Surrogate-model predictions

4H-SiC, I-on-Si substitution with Sc substituting for C as its nearest neighbour | ML-estimated HSE06 | pair binding energy (I_Si(+1) + Sc_C(-1) → I_Si–Sc_C(0)): 1.75 eV
monoclinic HfO2, one Ni atom in an interstitial position immediately neighbouring a single S atom replacing O | ML-HSE06 | binding energy (positive if they attract) (S_O(0) + Ni_i(+1) → S_O–Ni_i(+1)): 0.52 eV
wurtzite GaN (P63mc), interstitial Be next to interstitial N | ML-HSE06 | binding energy (positive if they attract) (Be_i(+2) + N_i(+1) → Be_i–N_i(+3)): -0.85 eV
alpha-Al2O3 (R-3c), Sn_Al-Zr_Al complex | ML-estimated HSE06 | binding energy (positive if they attract) (Sn_Al(-1) + Zr_Al(0) → Sn_Al–Zr_Al(-1)): 1.14 eV
bixbyite In2O3 (Ia-3), Ca in place of one In atom paired with a Ca atom occupying an In site | ML-estimated HSE06 | pair binding energy at total charge 0: 0.9 eV
wurtzite AlN, substitutional C on the Al site next to substitutional Y on the Al site | ML-predicted HSE06 | binding energy (positive if they attract) (C_Al(-3) + Y_Al(0) + 2 e⁻ → C_Al–Y_Al(-5)): 1.1 eV
diamond cubic Si (Fd-3m), Ge on Si's site next to Pd on Si's site | estimated HSE06 | neutral complex dissociation energy: 0.1 eV
alpha-quartz SiO2 (P3221), P at an O site next to a N interstitial | surrogate HSE06 | binding energy of the neutral pair: 3.08 eV
monoclinic ZrO2, Ti on Zr's site next to interstitial Li | ML-HSE06 | pair binding energy (Ti_Zr(-1) + Li_i(+1) → Ti_Zr–Li_i(0)): 0.68 eV
BN (F-43m), Si_B substitution beside a Cl atom occupying a N site | ML-estimated HSE06 | E_B (neutral): 1.85 eV
antiferrodistortive SrTiO3, 1NN complex of the V_Sr defect with substitutional Cu on the Sr site | estimated HSE06 | complex binding energy with E_F at the host's own trapped hole's level: 0.61 eV